# Values estimated by a neural network for real and hypothetical materials (not first-principles results)

melt-quenched amorphous Te0.7Ga0.19Sb0.11
functional: ML-r2SCAN+D3
remark: a learned potential made the glass
formation energy: -0.11 eV/atom

amorphous La64Sb36 oxynitride with 40% N
functional: ML-r²SCAN
remark: a learned potential made the glass
formation energy: -2.09 eV/atom

melt-quenched amorphous Se0.74As0.16Sb0.1
functional: ML-r2SCAN+D3
remark: a learned potential made the glass
formation energy: 0.00 eV/atom

melt-quenched amorphous Al0.63Y0.26Ti0.11Ox
functional: ML-r²SCAN
remark: a learned potential made the glass
formation energy: -3.31 eV/atom

melt-quenched amorphous Se0.49Sb0.38Ge0.13
functional: ML-r2SCAN+D3
remark: a learned potential made the glass
formation energy: -0.12 eV/atom

non-crystalline As-Ge-Se-S (24 at.% Ge, 24 at.% Se and 14 at.% S, balance As)
functional: ML-r2SCAN+D3
remark: a learned potential made the glass
formation energy: -0.05 eV/atom

melt-quenched amorphous Al0.29Y0.25Si0.23Ti0.23Ox
functional: ML-r²SCAN
remark: a learned potential made the glass
formation energy: -3.26 eV/atom

melt-quenched amorphous Ge0.43Te0.41Se0.16
functional: ML-r2SCAN+D3
remark: a learned potential made the glass
formation energy: 0.00 eV/atom